Compound & Space group & Case & Method & Remark & Result \\
\hline
amorphous N77Si11B12 & - & - & ML-DFT-r2SCAN & a learned potential made the glass & mass per unit volume 2.74 g/cm³ \\
GaV/silica & - & - & ML-DFT-r2SCAN & a learned potential made the glass & unrelaxed work of adhesion 0.19 J/m² \\
HoPSe$_3$S & P$\bar{1}$ & T = 300 K & ML-r2SCAN+rVV10 & - & lattice thermal conductivity κ$_l$ in the absence of isotopic disorder 1.50 W m-1 K-1 \\
amorphous Ba2Ta2O7 on Ge & - & - & ML-r2SCAN with hybrid band edges & a learned potential made the glass; this method failed a lab check & conduction band lineup (Ba$_2$Ta$_2$O$_7$ measured from Ge) 2.57 eV \\
PbHf$_{0.25}$Sn$_{0.75}$O$_3$/calcium stannate heterojunction, (001) orientation, at the in-plane lattice constant of SrTiO$_3$ & - & - & an ML model of a dielectric-dependent hybrid + SOC & this method failed a lab check & valence band lineup (PbHf$_{0.25}$Sn$_{0.75}$O$_3$ measured from CaSnO$_3$) 1.38 eV \\
BaCuMnSe3 & P21/m & - & ML-DFT-r2SCAN & - & formation energy per atom -1.16 eV/atom \\
Ir$_2$CoSb & I4/mmm & - & ML-DFT-r2SCAN & - & incompressibility 235 GPa \\
(1 1 0)-oriented CuCo$_4$GaS$_8$ surface & F$\bar{4}$3m & from the bulk band edges & ML-DFT-r2SCAN & - & VBM depth below vacuum 5.71 eV \\